A neutral vacancy on the Rh sublattice in trigonal RhAl2La3O9 (P-3m1) (Rh-rich chemical potentials) was studied in ML-DFT-r2SCAN, where its formation energy equals 2.3 eV.
the orthorhombic Y3CeN4 (201) surface (Cmmm) was studied in ML-DFT-r2SCAN, where its surface energy equals 1.0 J/m².
Within ML-r2SCAN+rVV10, amorphous Si88Co12 oxynitride with 47% N (remark: a learned potential made the glass) is found to have a Young's modulus of 152 GPa.
amorphous ZrO2-Al2O3-Ta2O5 (molar ratio 81:11.9:7.1) was studied in ML-r2SCAN+rVV10 (remark: a learned potential made the glass), where its density equals 5.5 g/cm³.
Within ML-r2SCAN+rVV10, amorphous Se55Sb26S19 (remark: a learned potential made the glass) is found to have a Young's modulus of 18 GPa.
Within ML-DFT-r2SCAN, trigonal GaNbTiC (P-3m1) is found to have a bulk modulus of 171 GPa.
CaZrO3/LaAl0.5Y0.5O3 on a (001) K0.5Ag0.5Ta0.75Sb0.25O3 substrate was studied in an ML model of a dielectric-dependent hybrid + spin-orbit coupling (remark: this method failed a lab check), where its electron barrier from the first layer into the second equals 1.0 eV.
Within ML-r2SCAN+rVV10, monoclinic Tl4ZrTh3Lu4Se12 (Cc) is found to have a predicted band gap of 0.1 eV.